Output of a DFT surrogate for materials that may not exist (not first-principles results)

Calculations on amorphous Zn0.76La0.2Zr0.04O0.59N0.36 with ML-r2SCAN+rVV10 (remark: a learned potential made the glass) yield an average distance between bonded atoms of 2.175 Å.

With ML-r2SCAN+rVV10, we obtain for BaIn2SnS6 (Imm2) a longitudinal sound velocity of 3.70 km s⁻¹.

Calculations on Mn3MoHf2 (R-3m) with ML-DFT (r2SCAN) yield a cell volume per atom of 15.7 Å^3/atom.

With ML-DFT (r2SCAN), we obtain for NiZn2Sc6 (P-62m) a reflectance at 650 nm of 51.7 %.

With ML-r2SCAN+rVV10, we obtain for La4Bi2O (I4/mmm) a luminous transmittance T_lum for a 10 nm thin film of 43.6 %.

With ML-DFT (r2SCAN), we obtain for PdHf14Ga (Pm-3m) a total density of states (TDOS) at EF of 1.06 per eV per atom.

Calculations on AuTiHfC (P63mc) with ML-DFT (r2SCAN) yield a ratio of absorption cross-section to particle volume for a small sphere suspended in water at wavelengths of 700 to 1350 nm of 5.98 μm²/μm³.

Calculations on PbPd2F6 (C2/m) with ML-r2SCAN + spin-orbit coupling yield a coefficient α of the SOC-induced valence-band spin splitting of 0.0000 eV Å.